Machine-learning estimates, not calculations

SiC (space group F-43m), 0 state of Sn_i, 3C / estimated r2SCAN / migration barrier 2.68 eV
HfO2 (space group P21/c), vacancy-assisted Y on Hf sites (with V_Hf) in the -5 charge state, monoclinic / estimated r2SCAN / migration barrier 2.75 eV